Machine-learning estimates, not calculations

Task: estimate the ML-DFT-HSE06 result for a substitutional Ga impurity at the Zn site neighboring interstitial C (Ga_{Zn}–C_{i}) in zinc-blende ZnSe.
Answer: binding energy (positive if they attract) (Ga_Zn(+1) + C_i(+2) → Ga_Zn–C_i(+3)) -0.67 eV

Task: estimate the ML-predicted DFT-HSE06 result for Al on Hf's site next to P on O's site in HfO2 (space group Pca21).
Answer: binding energy (positive if they attract) (between neutral defects) 3.03 eV

Task: estimate the surrogate DFT-HSE06 result for a substitutional C impurity at the O site neighboring interstitial Ni (C_{O}–Ni_{i}) in cassiterite (SnO2).
Answer: binding energy (positive if they attract) (Fermi level at the conduction band's bottom) 1.5 eV

Q: What does ML-predicted DFT-HSE06 give for a substitutional Ag impurity at the C site neighboring interstitial K (Ag_{C}–K_{i}) in 3C-SiC?
A: The binding energy (positive if they attract) (Ag_C(0) + K_i(+1) → Ag_C–K_i(+1)) is 0.7 eV.

Q: What does ML-predicted DFT-HSE06 give for a substitutional Zr impurity at the Al site neighboring interstitial Na (Zr_{Al}–Na_{i}) in wurtzite AlN?
A: The binding energy (positive if they attract) (between neutral defects) is 1.52 eV.

Task: estimate the surrogate DFT-HSE06 result for interstitial C neighboring interstitial Mn (C_{i}–Mn_{i}) in diamond cubic Si (space group No. 227).
Answer: binding energy (positive if they attract) (C_i(0) + Mn_i(0) → C_i–Mn_i(0)) 2.25 eV

Q: What does surrogate DFT-HSE06 give for an O-site vacancy neighboring interstitial Cu (V_{O}–Cu_{i}) in sapphire (Al2O3)?
A: The binding energy (positive if they attract) (v_O(0) + Cu_i(0) → v_O–Cu_i(0)) is 2.91 eV.

Task: estimate the estimated DFT-HSE06 result for a substitutional Li impurity at the Ga site neighboring a substitutional Lu impurity at the Ga site (LiGa–LuGa) in beta-Ga2O3 (space group No. 12).
Answer: binding energy (positive if they attract) (between neutral defects) 0.49 eV

Task: estimate the ML-predicted DFT-HSE06 result for a Te-site vacancy neighboring interstitial Ni (V_{Te}–Ni_{i}) in zinc-blende CdTe (space group No. 216).
Answer: binding energy (positive if they attract) (Fermi level at mid-gap) 0.37 eV

Task: estimate the ML-estimated DFT-HSE06 result for a substitutional Zn impurity at the Si site neighboring a substitutional Zr impurity at the Si site (ZnSi–ZrSi) in beta-Si3N4 (space group No. 176).
Answer: binding energy (positive if they attract) (Zn_Si(-1) + Zr_Si(0) → Zn_Si–Zr_Si(-1)) 0.23 eV

Task: estimate the estimated DFT-HSE06 result for a substitutional Hf impurity at the In site neighboring a substitutional Mg impurity at the In site (HfIn–MgIn) in zinc-blende InP (space group No. 216).
Answer: binding energy (positive if they attract) (between neutral defects) 1.64 eV

Task: estimate the ML-estimated DFT-HSE06 result for a substitutional Hf impurity at the Zn site neighboring interstitial Co (Hf_{Zn}–Co_{i}) in wurtzite ZnO.
Answer: binding energy (positive if they attract) (Fermi level at the valence band's top) -2 eV

Task: estimate the ML-DFT-HSE06 result for substitutional Ru neighboring substitutional Si (RuC–SiC) in cubic C (space group No. 227).
Answer: binding energy (positive if they attract) (Ru_C(+2) + Si_C(0) → Ru_C–Si_C(+2)) -0.56 eV

Task: estimate the ML-predicted DFT-HSE06 result for a substitutional F impurity at the O site neighboring a substitutional Sr impurity at the Sc site (FO–SrSc) in C-type Sc2O3.
Answer: binding energy (positive if they attract) (F_O(+1) + Sr_Sc(0) → F_O–Sr_Sc(+1)) 0.41 eV

Q: What does ML-estimated DFT-HSE06 give for a substitutional In impurity at the Zr site neighboring interstitial Co (In_{Zr}–Co_{i}) in baddeleyite (ZrO2)?
A: The binding energy (positive if they attract) (In_Zr(0) + Co_i(+3) → In_Zr–Co_i(+3)) is 0.56 eV.

Q: What does ML-estimated DFT-HSE06 give for a substitutional Cu impurity at the In site neighboring interstitial Na (Cu_{In}–Na_{i}) in bixbyite In2O3 (space group No. 206)?
A: The binding energy (positive if they attract) (Cu_In(+1) + Na_i(+1) → Cu_In–Na_i(+2)) is -0.01 eV.